These calculated values have been blurred a little, so none is exact

WS2 (space group P63/mmc), migration of interstitial Ru, bulk 2H, charge 0, unpaired electrons: 2 / approximate r2SCAN / energy barrier for diffusion (excluding formation) (within the (0 0 1) plane) 0.96 eV
wurtzite GaN, Mg_Ga–V_Ga complex in charge state -4 / approximate HSE06 (remark: The guest and the vacancy have formal charges of one sign, so they may repel, and be kept together only by the definition) / activation energy for migration (within the (0 0 1) plane) 2.12 eV
monoclinic HfO2, La on Hf's site next to Zr on Hf's site / approximate HSE06 (remark: the host may rearrange around La_Hf(+2)) / binding energy (positive if they attract) (La_Hf(+2) + Zr_Hf(0) → La_Hf–Zr_Hf(+2)) -0.2 eV
rutile TiO2, complex of one Mg atom in place of a host Ti atom and Mg substituting for Ti at nearest-neighbour separation / approximate HSE06 (remark: sensitive to the host's soft mode; Mg_Ti–Mg_Ti(-4) may not be converged) / binding energy of the complex formed via Mg_Ti(-2) + Mg_Ti(-2) → Mg_Ti–Mg_Ti(-4) -0.02 eV
wurtzite ZnO, one Ag atom in place of a host Zn atom and one Cl atom in place of a host O atom on neighbouring sites / approximate HSE06 / complex binding energy, Ag_Zn(0) + Cl_O(+1) → Ag_Zn–Cl_O(+1) 0.78 eV
monoclinic ZrO2 (space group P21/c), N on O's site next to Ti on Zr's site / approximate HSE06 / binding energy of the pair in charge state -1 0.17 eV
Hf0.5Zr0.5O2 in hafnia's polar orthorhombic form, with Hf and Zr in alternate (001) planes, complex of carbon at an oxygen site and substitutional yttrium on the hafnium sublattice / approximate HSE06 (remark: the host may rearrange around C_O–Y_Hf(+5); C_O–Y_Hf(+5) may not be converged; the host may rearrange around C_O(+6); C_O(+6) may not be converged; the host may rearrange around Y_Hf(+1)) / binding energy (positive if they attract) (Fermi level at the host's own trapped hole's level) 0.48 eV
wurtzite AlN (space group P63mc), sulfur at a nitrogen site next to titanium at an aluminum site / approximate HSE06 / pair binding energy at total charge +2 -0.61 eV
alpha-quartz SiO2 (space group P3221), nitrogen at an oxygen site paired with interstitial copper / approximate HSE06 / charge-neutral pair binding energy 5.08 eV
c-In2O3, C on O's site next to Ga on In's site / approximate HSE06 / E(+4/+3) − E_VBM 1.83 eV
Sc2O3 (space group Ia-3), Ru migration by the interstitial mechanism, bixbyite, charge +1, unpaired electrons: 1 / approximate HSE06 / migration barrier (in all three dimensions) 1.85 eV
α-Al2O3, Ga replacing an Al atom / approximate HSE06 (remark: some electrons of Ga_Al(-2) may be the host's own) / thermodynamic 0/-2 level above the valence band 7.31 eV
BN (space group P63/mmc), Zn interstitial, q = +2, hexagonal / approximate r2SCAN / migration barrier (within the (0 0 1) plane) 0.4 eV
CaF2 (space group Fm-3m), vanadium migration by the interstitial mechanism, fluorite-type, charge +2, unpaired electrons: 3 / approximate HSE06 (remark: r2SCAN's barrier changed by -0.35 eV from the smaller supercell to the larger, so it may not be converged in the cell's size) / migration barrier for 3D percolation 2.24 eV
zinc-blende GaAs (space group F-43m), Sn substituting for Ga adjacent to a single Se atom replacing As / approximate HSE06 / binding energy (positive if they attract) (between neutral defects) -0.15 eV
tetragonal GeO2, Si substituting for Ge directly beside N substituting for O / approximate HSE06 (remark: N_O–Si_Ge(+4) has rearranged away from the named sites) / ε(+4/0) referenced to the valence band edge 0.61 eV
cubic diamond (C), H interstitial beside As replacing a C atom / approximate HSE06 (remark: As_C–H_i(+2) is lower with its parts further apart) / distance of the +2/+1 level below the conduction band 4.43 eV
ZrSiO4 (space group I41/amd), Pt migration by the interstitial mechanism, zircon-type, charge 0 / approximate r2SCAN / diffusion barrier (along [0 0 1]) 0.99 eV
monoclinic Ga2O3, complex of beryllium on the gallium site and chlorine at an oxygen site / approximate HSE06 / binding energy in the neutral charge state 4.61 eV
Si-I, Al_Si substitution paired with Au on the Si site / approximate HSE06 / binding energy (positive if they attract) (Fermi level at the conduction band's bottom) 0.57 eV
2H-MoS2, nearest-neighbour configuration of Cl substituting for S and the Cl_S substitutional defect / approximate HSE06 / binding energy (positive if they attract) (Cl_S(0) + Cl_S(0) → Cl_S–Cl_S(0)) 0.61 eV
4H-SiC, substitutional B on the Si sublattice next to F substituting for C / approximate HSE06 / ε(+2/0) − E_V 1.64 eV
orthorhombic Si2N2O, hydrogen atom at an interstitial site beside substitutional oxygen on the nitrogen sublattice / approximate HSE06 (remark: the host may rearrange around O_N–H_i(-2)) / binding energy (positive if they attract) (O_N(-1) + H_i(-1) → O_N–H_i(-2)) 0.52 eV
In0.5Ga0.5As, with In and Ga in alternate (001) planes (the real alloy is mostly random), nearest-neighbor pair of a vacant Ga site and Si in place of one In atom / approximate HSE06 (remark: Si_In–v_Ga(0) may not be converged; Si_In–v_Ga can rearrange into a lower defect) / ε(0/-1) above the valence band maximum 0 eV